Formula  Space group  Case  Functional  Remark  Result
AgRuMo2O8  P2/c  (010) surface  ML-r²SCAN  -  IP 5.5 eV
KPt$_2$Au$_4$ (001) surface  I4/mmm  -  ML-r²SCAN  -  vacuum work function 2.8 eV
V5Co  Cmmm  (010) surface  ML-r²SCAN  -  DFT-r2SCAN adsorption energy of atomic hydrogen -1.1 eV
C  P63/mmc  dilute N solute on C's site  ML-r2SCAN+rVV10  -  enthalpy of solution from the pure element 1.0 eV
MgCaS$_2$  Cm  -  ML-r2SCAN+rVV10  -  effective mass of electrons 0.5 mₑ
Sr$_2$V$_2$O$_7$  C2/m  substitutional lanthanum impurity at the strontium site  ML-r2SCAN with HSE06 band edges  further charges may be stable  (+1/0) defect level above the top of the valence band 3.9 eV
γ-Na$_2$ZrF$_6$  -  -  ML-r²SCAN  -  formation energy -3.6 eV per atom
ordered ScTi$_{0.75}$Zr$_{0.25}$  C2/m  -  ML-r²SCAN  -  formation energy 0.1 eV per atom
CsCdGaF$_6$  Imma  -  ML-r²SCAN  without LO-TO splitting  maximum zone-center phonon frequency (no LO-TO splitting) 588 cm⁻¹
C6H8CaN2O8S2  P-1  (010) surface, from the bulk band edges  ML-HSE  -  IP 7.2 eV
C4H4N4Cl2  P21/c  -  ML-r2SCAN+rVV10  -  effective mass of holes 5 mₑ
trigonal Ti$_3$O(0001) on monoclinic As$_2$S$_3$(010)  -  -  ML-r2SCAN+rVV10 with HSE06 band edges  this method failed a lab check  n-type SBH 1.6 eV